Estimated by a model fitted to DFT

[ML-estimated r2SCAN+rVV10] Pnma Ca2Ge(001) on R-3m RbSmS2(11-20): work of interfacial separation = 1 J m⁻²
[ML-estimated r2SCAN+rVV10] AgBr (100)/InGaO3 (11-20) junction: work of interfacial separation = 1 J m⁻²
[ML-estimated r2SCAN+rVV10] P-31c Ti6O(0001) on F-43m NbRuSb(110) (remark: this method failed a lab check: work of separation): work of interfacial separation = 3.9 J m⁻²
[ML-estimated r2SCAN+rVV10] LiCoO2 (10-14)/ZnSb (100) junction: work of interfacial separation = 0.6 J m⁻²